Cd2FeSn4As8 (P1), at 300 K by ML-DFT (r2SCAN) → lattice thermal diffusivity α$_{L}$ 2.9 mm²/s
CuGa2O4 (Imma), at 300 K by ML-DFT (r2SCAN) → lattice thermal diffusivity α$_{L}$ 7 mm²/s
PtSnO$_{4}$ (Cm), at 300 K by ML-DFT (r2SCAN) → lattice thermal diffusivity α$_{L}$ 15 mm²/s
Ba$_{4}$In$_{2}$Te$_{2}$O$_{5}$ (P4/mbm), at 300 K by ML-r²SCAN+rVV10 → lattice thermal diffusivity α$_{L}$ 1.2 mm²/s